Surrogate-model predictions for known or invented materials:

ML-r²SCAN run on Rh3CoGa [C2/m] finished: bulk modulus = 222 GPa
ML-r2SCAN+rVV10 with HSE06 band edges run on Nb2CS2 contact to ML GeS (remark: this method failed a lab check) finished: electron barrier = 2.2 eV
ML-r2SCAN+rVV10 run on CrRhS2 [P3m1] finished: energy of formation = -0.6 eV per atom
ML-HSE06 run on Cs2Mo2O7 [R-3m] finished: predicted band gap = 5.6 eV
ML-r²SCAN run on VNi2Pt [I-4m2] finished: bulk modulus = 246 GPa
ML-r2SCAN+rVV10 run on Ti(10-11) contact to ML PtTe2 finished: unrelaxed work of separation = 2.9 J/m²
ML-r2SCAN+rVV10 with HSE06 band edges run on KUTaO6 [Imma], interstitial O, in the growth that favours it most (remark: further charges may be stable) finished: formation energy with Fermi level in mid gap = 1.7 eV
ML-r2SCAN+rVV10 run on amorphous boron-nitrogen (75 at.% B and 25 at.% N, density 3.317 g/cm³) (remark: a learned potential made the glass) finished: Young's modulus = 680 GPa
ML-r2SCAN+rVV10 with HSE06 band edges run on Cu2WS4 [I-42m], N on the S site (remark: further charges may be stable) finished: transition level above valence band (0/-1) = 0.9 eV
ML-r2SCAN with hybrid band edges run on a-Sc0.7La0.3O1.5/ML MoS2 heterojunction (remark: a learned potential made the glass; this method failed a lab check) finished: electron barrier = 3.4 eV
ML-r²SCAN run on W3Ta on amorphous SiO2 (remark: a learned potential made the glass) finished: unrelaxed work of separation = 2.1 J/m²
an ML model of a dielectric-dependent hybrid + spin-orbit coupling run on junction between SrxCa1−xSnO3 (x = 0.5) and AgTaO3, strained to Ba0.5Pb0.5ZrO3 (001) (remark: this method failed a lab check) finished: electron barrier from the first layer into the second = 0.1 eV
ML-r²SCAN run on Ti3WN6(110) [Cmc21] finished: ionization potential = 6.0 eV
ML-HSE06 run on HoYGaAlO6 [P-1] finished: electronic permittivity = 3.8
ML-r2SCAN+rVV10 run on Ru(0001)/B-terminated Ta2B(001) (remark: this method failed a lab check) finished: work of separation = 5.5 J/m²
ML-r²SCAN run on Y3Sc21Te28S4 [P4/mmm] finished: bulk modulus = 55 GPa